Surrogate-model predictions

ZrO2, C_O with a neighbouring V_O, q = -2, tetragonal
functional: surrogate r2SCAN
hopping barrier for long-range diffusion: 2.68 eV

alpha-Al2O3, nearest-neighbor pair of Se in place of one O atom and Ge substituting for Al
functional: ML-estimated HSE06
complex binding energy for total charge +1: 0.5 eV

cubic BN, N at a site normally held by B paired with the N monovacancy at nearest-neighbour distance
functional: ML-estimated HSE06
remark: shallow levels aren't counted
transition level below conduction band (+1/0): 2.23 eV

w-AlN, first-neighbour pair formed by Ge substituting for Al and one As atom in place of a host N atom
functional: ML-estimated HSE06
remark: shallow levels aren't counted
location of ε(+3/+2) above the valence band edge: 0.04 eV

β-Ga2O3, F_O-C_i pair
functional: surrogate HSE06
binding energy (positive if they attract) (F_O(+1) + C_i(0) → F_O–C_i(+1)): 0.35 eV

β-Si3N4, As_N-La_Si pair
functional: ML-predicted HSE06
complex binding energy, As_N(+2) + La_Si(+1) + h⁺ → As_N–La_Si(+4): 2.8 eV

α-quartz SiO2, complex of Ge at a Si site and Y replacing a Si atom
functional: ML-estimated HSE06
remark: shallow levels aren't counted
location of ε(+2/+1) above the valence band edge: 0.15 eV

4H-SiC, Pt_C substitutional defect with a single N interstitial as its nearest neighbour
functional: surrogate HSE06
binding energy (attraction positive) for Pt_C(+1) + N_i(0) → Pt_C–N_i(+1): 1.79 eV